ML estimates for real and hypothetical materials.

Calculations on LuMn6Ge6 [P6/mmm, hexagonal] with ML-PBEsol yield an electrical resistivity at 300 K of 75 μΩ·cm.
Calculations on the (211) facet of CaAl2Hg3Ir2 [Pm-3m, cubic] with ML-r²SCAN+rVV10 yield a workfunction of 3.97 eV.
Calculations on Pb3Ti on amorphous ZrO2, with 4.5 interfacial O atoms per nm² with ML-r²SCAN (remark: a learned potential made the glass) yield a work of separation W_sep without relaxation of 2.85 J m⁻².
Calculations on the (101) surface of SnThSeO6 [P2/c] (from the bulk band edges) with ML-r²SCAN yield an ionisation energy of 6.66 eV.